Estimates for ideal, clean interfaces

Compound & Functional & Remark & Work per unit area to separate the interface into two free surfaces [J/m^2] \\
\hline
Pm$\bar{3}$m ZrRh$_3$(110)/F$\bar{4}$3m CdTe(110) interface & surrogate r2SCAN+rVV10 & this method failed a lab check: work of separation & 2 \\